compound, symmetry, system, theory, remark, result
Sb in Au at 550 K, -, -, ML-r2SCAN meta-GGA, -, free energy of segregation to grain boundaries -0.36 eV
junction between CdTe and HgCdTe (Hg content 12.5%) on InP(001), -, -, ML-HSE06 + spin-orbit coupling, this method failed a lab check, electron barrier from the first layer into the second -0.15 eV
NaCl-type PrP, -, -, ML-r²SCAN+rVV10, -, shear modulus 55 GPa
junction between AlGaN (Al content 18.75%) and ZnO on ZnO(0001), -, -, ML-HSE06 + spin-orbit coupling, this method failed a lab check, hole barrier from the first layer into the second -0.12 eV
I4/mmm Ba2ZrS4(001) on top of Pna2_1 MgSiN2(010), -, -, ML-r²SCAN+rVV10 with HSE06 band edges, -, valence offset (film less substrate) 0.37 eV
a-Si0.93Sr0.07O1.006N0.616, -, -, ML-r2SCAN meta-GGA, a learned potential made the glass, formation energy -2.14 eV/atom
K11Ti26N39, P-1, -, ML-r2SCAN meta-GGA, -, formation energy -1.46 eV per atom
Ca2OCl2, Ibam, -, ML-r2SCAN meta-GGA, -, formation energy -2.93 eV per atom
1L PtSe2 contacted by Td-WTe2, -, -, ML-r²SCAN+rVV10 with HSE06 band edges, this method failed a lab check, electron barrier 0.74 eV
Mn3Au4O8, I4/m, -, ML-HSE06 hybrid DFT, -, estimated band gap 0.00 eV
MgNiPdAl(110) slab, F-43m, -, ML-r2SCAN meta-GGA, -, adsorption energy of H by r2SCAN -0.62 eV
Ag, -, Se at infinite dilution, ML-r2SCAN meta-GGA, -, heat of solution from its element 0.14 eV